Within ML-DFT (r2SCAN), Co5 Mo1 S8 (space group F4̄3m) is found to have a bulk modulus of 109 GPa.
Within ML-r2SCAN+rVV10, the Pd₃Sn (111)/Na₂ZnO₂ (110) (I4/mmm) interface (remark: this method failed a lab check) is found to have a work of separation of 0.87 J/m².